Approximate values from a learned model for possibly hypothetical materials (not first-principles results).

At the ML-r2SCAN+U level, GdScFe2F10 (space group P21) shows a bulk modulus K of 59 GPa.
According to ML-r2SCAN meta-GGA, tetragonal PdPt6Sn (space group P4/mmm) has a bulk modulus K of 235 GPa.
According to ML-r2SCAN meta-GGA, trigonal Pd5Se8 (space group P312) has a bulk modulus K of 51.7 GPa.
According to ML-r2SCAN+rVV10, cubic Sr(VO3)2 (space group Pa-3) has a bulk modulus K of 50.5 GPa.